Predictions of a model fitted to DFT for possibly hypothetical materials (not first-principles results):

beryllium cadmium tin phosphide (BeCdSn2P4) (space group I-4, #82), (100) face
functional: an ML model of the study of adsorption in HSE06+D4 (starting from r²SCAN's structures)
CO adsorption energy (HSE06+D4): -0.81 eV

ordered AuIn0.5Ga0.5 (101) surface (space group P21/m, #11)
functional: ML-RPBE
energy of adsorption of CO (GGA-RPBE): -0.01 eV

intermetallic Sr13Rh2 (110) surface (space group Pmm2, #25)
functional: ML-RPBE
E_ads(O) from RPBE: -2.48 eV

TiN (space group Fm-3m), (100) surface
functional: ML-DFT (r2SCAN)
r2SCAN-calculated fluorine adsorption energy ΔE_F: -1.83 eV